{"compound": "Cu1 Ga1 Mg2 Se4", "space_group": "#121", "system": "N substituting for Se, in the growth that favours it most", "method": "ML-r2SCAN with HSE06 band edges", "remark": "further charges may be stable", "formation energy with the Fermi level at midgap [eV]": 2.17}
{"compound": "Ni2 Zn1 Zr1", "space_group": "#25", "method": "ML-DFT (LDA)", "predicted band gap Eg [eV]": 0.00}